Estimates from a network trained on simulations for possibly hypothetical materials (not first-principles results).

[ML-r²SCAN] Hg2SiF8 (C2/m): average electron effective mass = 0.5 m_e
[ML-r²SCAN] KMg4SbTe3 (No. 164): average electron effective mass = 0.3 m_e
[ML-r²SCAN+U] In2NiTiO6 (P21/c): average electron effective mass = 0.4 m_e
[ML-r²SCAN] barium calcium tungsten nitride Ba3Ca3W2N8 (No. 19): average electron effective mass = 1.6 m_e
[ML-r²SCAN] strontium zirconium fluoride Sr7Zr4F30 (No. 14): average electron effective mass = 25 m_e
[ML-r²SCAN] sodium lithium cobalt fluoride NaLiCo2F8 (No. 97): average electron effective mass = 32 m_e
[ML-r²SCAN+U] VTi2SbO8 (Cmmm): average electron effective mass = 2.6 m_e
[ML-r²SCAN] Cs2KMg2F7 (I4/mmm): average electron effective mass = 0.5 m_e
[ML-r²SCAN] Ba2O7PoSe2 (No. 7): average electron effective mass = 1.4 m_e
[ML-r²SCAN] O4RuSb (No. 7): average electron effective mass = 2.7 m_e
[ML-r²SCAN] CoHgN4Se4Sn4 (No. 82): average electron effective mass = 0.13 m_e
[ML-r²SCAN+U] calcium scandium tungsten oxide Ca2ScWO6 (No. 14): average electron effective mass = 1.1 m_e
[ML-r²SCAN+rVV10] H2O7Zr3 (No. 12): average electron effective mass = 1.7 m_e
[ML-r²SCAN+U] BaInKO6W (No. 216): average electron effective mass = 2.6 m_e
[ML-r²SCAN+rVV10] C6H7NO2 (No. 2): average electron effective mass = 5 m_e
[ML-HSE06 with spin-orbit coupling where it matters, over all directions] RuSi3 (P1): average electron effective mass = 0.6 m_e
[ML-r²SCAN] Gd3O7Sb (No. 59): average electron effective mass = 0.6 m_e
[ML-r²SCAN] Ba9Hf2N12 (No. 2): average electron effective mass = 3 m_e
[ML-r²SCAN+rVV10] strontium samarium indium selenide Sr2SmInSe5 (No. 36): average electron effective mass = 0.27 m_e
[ML-r²SCAN] cesium gallium oxide Cs3GaO3 (No. 38): average electron effective mass = 0.4 m_e
[ML-r²SCAN+U] Ti3Mn4In2O16 (P-1): average electron effective mass = 2.5 m_e
[ML-r²SCAN+rVV10] barium zinc tungsten sulfide Ba2ZnW3S12 (No. 1): average electron effective mass = 2.2 m_e
[ML-r²SCAN+rVV10] silver zirconium selenide Ag4ZrSe4 (No. 121): average electron effective mass = 0.3 m_e
[ML-r²SCAN+rVV10] CsCuS2SeTi (No. 20): average electron effective mass = 2.0 m_e